Rough figures, taken from calculations and perturbed at random

{"compound": "corundum (Al2O3)", "system": "nearest-neighbor pair of a vacancy on the aluminum site and a lanthanum atom occupying an aluminum site", "method": "approximate HSE06", "remark": "La_Al–v_Al(-3) may not be converged; La_Al–v_Al can rearrange into a lower defect; v_Al can rearrange into a lower defect", "binding energy (positive if they attract) (La_Al(0) + v_Al(-3) → La_Al–v_Al(-3)) [eV]": 0.89}
{"compound": "beta-Ga2O3", "space_group": "C2/m", "system": "Be on Ga's site next to Zr on Ga's site", "method": "approximate HSE06", "pair binding energy at total charge +1 [eV]": -0.07}
{"compound": "monoclinic ZrO2", "system": "calcium at a zirconium site next to niobium substituting for zirconium", "method": "approximate HSE06", "complex binding energy, Ca_Zr(-2) + Nb_Zr(+1) → Ca_Zr–Nb_Zr(-1) [eV]": 0.95}
{"compound": "w-AlN", "system": "Ga on Al's site next to Y on Al's site", "method": "approximate HSE06", "binding energy of the complex formed via Ga_Al(0) + Y_Al(+1) → Ga_Al–Y_Al(+1) [eV]": -0.16}
{"compound": "4H-SiC", "system": "empty Si lattice site immediately neighbouring one Sc atom in place of a host Si atom", "method": "approximate HSE06", "remark": "Sc_Si–v_Si(0) can rearrange into a lower defect; the host may rearrange around Sc_Si–v_Si(0); Sc_Si–v_Si can rearrange into a lower defect; v_Si can rearrange into a lower defect", "stabilization energy of the pair in Sc_Si(0) + v_Si(0) → Sc_Si–v_Si(0) [eV]": 0.89}
{"compound": "HfO2", "space_group": "Pca21", "system": "F-on-O substitution in the first coordination shell of N at a site normally held by O", "method": "approximate HSE06", "pair binding energy at total charge 0 [eV]": 0.05}
{"compound": "diamond-cubic Ge", "space_group": "Fd-3m", "system": "S replacing a Ge atom beside Ga replacing a Ge atom", "method": "approximate HSE06", "association energy for Ga_Ge(-1) + S_Ge(0) → Ga_Ge–S_Ge(-1) [eV]": 0.86}
{"compound": "cubic AlAs", "system": "single Al vacancy immediately neighbouring one O atom in place of a host As atom", "method": "approximate HSE06", "remark": "v_Al can rearrange into a lower defect", "binding energy of the +1 complex [eV]": 1.3}
{"compound": "c-Si", "system": "aluminum at a silicon site next to a copper interstitial", "method": "approximate HSE06", "neutral binding energy [eV]": 1.52}